These notes report only estimates from a machine-learned model of what the named methods would give, not calculations or measurements. Some random noise has been added.

Estimated HSE06 pair binding energy for an extra Al atom between lattice sites with one S atom in an interstitial position as its nearest neighbour in germanium (remark: all defects neutral): about 1.48 eV.
In the case of Si with the Cl_Si substitutional defect sitting right next to Au substituting for Si, the binding energy (energy released when two neutral defects form a neutral pair) from estimated HSE06 is about 2.26 eV.
We consider the Au_Ge substitutional defect and an extra Li atom between lattice sites side by side in Ge (Fd-3m), for which the estimated HSE06 binding energy (drop in energy from two distant neutral defects to one neutral pair) is 1.3 eV.
For the neutral binding energy (referenced to the two isolated neutral defects, positive if pairing is favoured) for SiGe (F-43m) containing F at a site normally held by Si and Br occupying one Si site as nearest neighbours, the estimated HSE06 value is about 2.2 eV.
Checked the estimated HSE06 cluster binding energy (isolated neutral vacancy and dopants minus the neutral cluster) for a single PBe3V defect in Si and got 6.28 eV.
The short answer is that the estimated HSE06 neutral-state binding energy for an interstitial H atom directly beside substitutional Mn on the Si site in Si is about 2.46 eV.
Estimated HSE06 pair binding energy for SiGe, ordered as zinc blende (the real alloy is random) with an interstitial H atom sitting right next to Sc on the Ge sublattice (remark: all defects neutral): about 1.86 eV.
